Calculated results with some random noise added

Formula, Space group, System, Theory, Result
HfO2, Pca21, nearest-neighbor H_i–Zr_Hf pair, approximate HSE06, "binding energy ((Zr_Hf-H_i)^+ from Zr_Hf^0 + H_i^+, positive = bound) 0.26 eV"
θ-Al2O3, C2/m, Ga on Al's site next to interstitial H, approximate HSE06, "binding energy ((Ga_Al-H_i)^+ from Ga_Al^0 + H_i^+, positive = bound) -0.12 eV"